## triclinic Lu₁₀Sc₂Ni₃O₁₀ (space group P1̄)
ML-DFT (r2SCAN) results
predicted Eg^SOC: 0.01 eV

## tetragonal SrCa₂LaIr (space group P4/mmm)
ML-DFT (r2SCAN) results
predicted Eg^SOC: 0.00 eV

## tetragonal RbKLi₂Te₂ (space group P4mm)
ML-r2SCAN+rVV10 results
predicted Eg^SOC: 2.62 eV

## orthorhombic ScMn₇O₁₂ (space group Pbca)
ML-DFT (r2SCAN) results
predicted Eg^SOC: 0.03 eV

## triclinic Ga₅Au₄Sn (space group P1̄)
ML-DFT (r2SCAN) results
predicted Eg^SOC: 0.00 eV

## Al3Cu12SbPt16 (space group Pm)
ML-DFT (r2SCAN) results
predicted Eg^SOC: 0.00 eV

## orthorhombic Sb₂H₈S₁₅O₂F₁₀ (space group Pmn2₁)
ML-hybrid DFT (HSE06) results
predicted Eg^SOC: 3.48 eV

## rhombohedral Au₂Mg₂₄Te₁₃Se₁₃ (space group R3)
ML-HSEsol results
predicted Eg^SOC: 1.12 eV

## tetragonal Ag₂MgSiS₄ (space group I4̄2m)
ML-GW (G₀W₀@r2SCAN) results
predicted Eg^SOC: 2.95 eV

## monoclinic BaCaSb₄ (space group Pm)
ML-hybrid DFT (HSE06) results
predicted Eg^SOC: 0.01 eV

## YIn4N5 (space group Cmc21)
ML-r2SCANh results
predicted Eg^SOC: 1.30 eV

## orthorhombic CaI₂ (space group Pnma)
ML-hybrid DFT (HSE06) results
predicted Eg^SOC: 4.35 eV